Machine-learning estimates, not calculations

Task: estimate the ML-HSE06 result for Be on In's site next to Re on In's site in bixbyite In2O3 (remark: shallow levels aren't counted).
Answer: ε(+2/+1) − E_V 2.29 eV

Task: estimate the ML-predicted HSE06 result for Ga on B's site next to Zr on B's site in zinc-blende BAs.
Answer: binding energy (positive if they attract) (Ga_B(0) + Zr_B(+1) → Ga_B–Zr_B(+1)) -0.06 eV

Q: What does estimated HSE06 give for a Na atom at an interstitial site beside a Cu interstitial in 4H-SiC (P63mc) (remark: shallow levels aren't counted)?
A: The transition level below conduction band (+2/0) is 1.02 eV.

Q: What does ML-r2SCAN give for the -5 state of substitutional Y on the Hf sublattice diffusing with a Hf vacancy in HfO2 (P21/c) (monoclinic)?
A: The kinetic barrier to long-range diffusion is 2.76 eV.

Task: estimate the surrogate HSE06 result for S on O's site next to Ta on Al's site in theta-Al2O3 (C2/m).
Answer: pair binding energy at total charge +2 0.09 eV

Q: What does estimated HSE06 give for the Mn interstitial and an interstitial K atom side by side in 2H-WS2 (remark: shallow levels aren't counted)?
A: The +1/0 level, VBM-referenced is 1.47 eV.

Task: estimate the ML-HSE06 result for the Y-on-Al substitution paired with interstitial Cr at nearest-neighbour distance in 2H-AlN.
Answer: binding energy of the pair in charge state +3 0.31 eV

Q: What does ML-predicted HSE06 give for a single N interstitial as a nearest neighbour of the Si-on-Ga substitution in β-Ga2O3 (remark: shallow levels aren't counted)?
A: The transition level below conduction band (+2/+1) is 2.25 eV.

Q: What does ML-estimated HSE06 give for the Sb_Ti-V_Ti pair with charge -3 in TiO2 (P42/mnm) (rutile)?
A: The energy barrier for diffusion (excluding formation) is 2.35 eV.

Task: estimate the ML-estimated HSE06 result for a nearest-neighbor pair of a Ni atom at an interstitial site and a Si atom occupying a C site in cubic diamond (C).
Answer: binding energy when E_F lies at the conduction band's bottom 0.53 eV

Task: estimate the ML-estimated HSE06 result for the In_Zr-Sn_Zr complex in zircon (ZrSiO4).
Answer: binding energy of the 0 complex 0.09 eV

Task: estimate the ML-predicted r2SCAN result for Mo_i in the +1 charge state in zinc-blende ZnS.
Answer: long-range migration barrier 0.8 eV

Task: estimate the surrogate HSE06 result for a complex of one Ag atom in place of a host Si atom and Zn on the Si sublattice at nearest-neighbour separation in silicon.
Answer: neutral binding energy 1.8 eV

Task: estimate the ML-predicted HSE06 result for an interstitial H atom directly beside the Zr_W substitutional defect in bulk 2H-WSe2.
Answer: stabilization energy of the pair in Zr_W(-1) + H_i(+1) → Zr_W–H_i(0) 0.74 eV

Q: What does ML-HSE06 give for a single Al atom replacing Ga and an interstitial N atom on neighbouring sites in InGaZnO4 (P2/m) (an ordered alloy)?
A: The defect-pair binding energy for Al_Ga(0) + N_i(+3) → Al_Ga–N_i(+3) is 0.19 eV.

Q: What does ML-r2SCAN give for the interstitial Nb atom, q = +5 in hafnon, HfSiO4?
A: The migration barrier is 1.2 eV.

Q: What does surrogate r2SCAN give for Ni in interstitial configuration with charge +2 in tetragonal SrTiO3?
A: The activation energy for migration is 1.97 eV.

Task: estimate the ML-estimated HSE06 result for the B_i defect directly beside a single Ca atom replacing B in bulk hexagonal BN (remark: shallow levels aren't counted).
Answer: transition level above valence band (+2/+1) 0.45 eV

Q: What does ML-estimated HSE06 give for Ti substituting for Ge beside Sc on the Ge site in quartz-type GeO2 (remark: shallow levels aren't counted)?
A: The thermodynamic 0/-1 level above the valence band is 1.88 eV.

Q: What does estimated HSE06 give for the Li_Hf-Zn_Hf complex in HfZrO4 (Pc) (an ordered alloy)?
A: The association energy for Li_Hf(-1) + Zn_Hf(-1) → Li_Hf–Zn_Hf(-2) is 1.05 eV.

Task: estimate the estimated HSE06 result for I substituting for O beside a Ge_Zr substitution in monoclinic ZrO2 (P21/c).
Answer: complex binding energy for total charge +3 1.29 eV

Q: What does surrogate r2SCAN give for Ti atom at an interstitial site in the +1 charge state in rhombohedral YOF?
A: The kinetic barrier to long-range diffusion is 1.45 eV.

Q: What does ML-estimated HSE06 give for the As_Si-Y_Si complex in α-quartz SiO2 (P3221)?
A: The fixed-charge binding energy for As_Si(+1) + Y_Si(+1) → As_Si–Y_Si(+2) is 0.07 eV.

Q: What does surrogate HSE06 give for vanadium migration by the interstitial mechanism in MoS2 (P63/mmc) (bulk 2H, charge +3)?
A: The migration barrier is 1.26 eV.

Task: estimate the surrogate HSE06 result for the first-neighbour pair formed by substitutional Te on the N site and a vacancy left by a missing Ga atom in wurtzite GaN.
Answer: neutral binding energy 5.98 eV

Task: estimate the ML-estimated r2SCAN result for Ta migration by the interstitial mechanism in LaAlO3 (R-3c) (rhombohedral, charge +5).
Answer: energy barrier for diffusion (excluding formation) 3.44 eV

Task: estimate the estimated r2SCAN result for substitutional Sb on the Al sublattice diffusing with a Al vacancy in fcc Al.
Answer: migration barrier 0.92 eV

Task: estimate the estimated r2SCAN result for migration of interstitial Cr in SnO (P4/nmm) (tetragonal, charge +1).
Answer: migration enthalpy 0.74 eV

Q: What does surrogate r2SCAN give for Fe on interstitial sites in the +3 charge state in ZnO (P63mc) (wurtzite)?
A: The kinetic barrier to long-range diffusion is 0.82 eV.